Neural-network predictions for known or invented materials (not first-principles results)

ML-DFT-HSE06 run on Pb4S7 [C2], vacancy on the sulfur sublattice (VS) (remark: further charges may be stable) finished: transition level above valence band (0/-1) = 1.2 eV
ML-DD-RSH-CAM run on Cd7Ga8HgP8S8 [P1], gallium self-interstitial (Ga_i) (remark: further charges may be stable) finished: transition level above valence band (0/-1) = 2.3 eV
ML-r2SCAN with HSE06 band edges run on orthorhombic Mo3O12Sc2, carbon incorporated on the oxygen sublattice (CO) (remark: further charges may be stable) finished: transition level above valence band (0/-1) = 3.7 eV
ML-r2SCAN+rVV10 with HSE06 band edges run on CaS [P1], oxygen incorporated on the sulfur sublattice (OS) (remark: further charges may be stable) finished: transition level above valence band (0/-1) = 3.9 eV
ML-DFT-HSE06 run on Bi2CaO4 [P21/m], oxygen self-interstitial (O_i) (remark: further charges may be stable) finished: transition level above valence band (0/-1) = 1.3 eV
ML-r2SCAN with HSE06 band edges run on Ca2Ge3O8 [C2/m], gallium incorporated on the germanium sublattice (GaGe) (remark: further charges may be stable) finished: transition level above valence band (0/-1) = 1.4 eV
ML-r2SCAN with HSE06 band edges run on GeMg2 [Fm-3m], antimony incorporated on the germanium sublattice (SbGe) (remark: further charges may be stable) finished: transition level above valence band (0/-1) = 0.9 eV
ML-DFT-HSE06 run on AgLi2S4Sb [I-4], carbon incorporated on the lithium sublattice (CLi) (remark: further charges may be stable) finished: transition level above valence band (0/-1) = 1.9 eV
ML-DFT-HSE06 run on LaScIr2Se6 [Cm], Se vacancy (remark: further charges may be stable) finished: transition level above valence band (0/-1) = 1.0 eV
ML-r2SCAN with HSE06 band edges run on Ag3NbSe2S2 [Cmm2], Ag on Nb's site (remark: further charges may be stable) finished: transition level above valence band (0/-1) = 0.9 eV
ML-r2SCAN with HSE06 band edges run on O11SrTi5 [Pnma], cobalt incorporated on the titanium sublattice (CoTi) (remark: further charges may be stable) finished: transition level above valence band (0/-1) = 1.8 eV
ML-r2SCAN with HSE06 band edges run on Sr4Fe3TeAuO18 [C2], Te on Au's site (remark: further charges may be stable) finished: transition level above valence band (0/-1) = 2.4 eV